{"compound": "GaO6PaSr2", "space_group": "R3, rhombohedral", "method": "ML-r²SCAN", "remark": "without LO-TO splitting", "highest zone-center phonon [cm-1]": 740}
{"compound": "La2NiO4", "space_group": "P4/ncc, tetragonal", "method": "ML-r²SCAN", "remark": "without LO-TO splitting", "highest zone-center phonon [cm-1]": 659}